Estimated by a model fitted to DFT

When F-43m ScNiBi(100) on Fm-3m SnF3(100) is calculated with ML-r2SCAN+rVV10, the work of separation is 1 J/m². When a MoO3(100)/trigonal Si3N4(10-10) stack is calculated with ML-r2SCAN+rVV10, the work of separation is 1.6 J/m².